Q: What does ML-r2SCAN give for Sr15Th6Mg23Al18(010) surface in Ima2, no. 46?
A: The E_vac − EF is 2.93 eV.

Task: estimate the ML-r²SCAN+rVV10 result for Ag(111) on Si-ended La2SiO5(010) (X1 oxyorthosilicate structure) (remark: this method failed a lab check).
Answer: work of interfacial separation per unit area 0.64 J m⁻²

Q: What does ML-r²SCAN with HSE06's shift give for amorphous Hf77Te14N9 oxide (remark: a learned potential made the glass; this method failed a lab check)?
A: The estimated band gap energy by the Tauc method is 4.18 eV.

Q: What does ML-r²SCAN+U give for PtTe6O13 in R-3, no. 148?
A: The hole effective mass mp* is 4.8 m₀.